Properties predicted by machine learning for known or invented materials (not simulated directly).

Task: estimate the ML-r2SCAN+rVV10 result for glassy 59.9GeO2·27.1SiO2·13La2O3 (remark: a learned potential made the glass).
Answer: ρ 4.30 g/cm³

Task: estimate the ML-r2SCAN+rVV10 result for glassy La0.95Sc0.05O0.75N0.5 (remark: a learned potential made the glass).
Answer: ρ 5.97 g/cm³

Q: What does ML-DFT-r2SCAN give for glassy W59Si41 (remark: a learned potential made the glass)?
A: The ρ is 13.47 g/cm³.

Q: What does ML-r2SCAN+rVV10 give for amorphous S95Sn5 oxide (remark: a learned potential made the glass)?
A: The ρ is 3.01 g/cm³.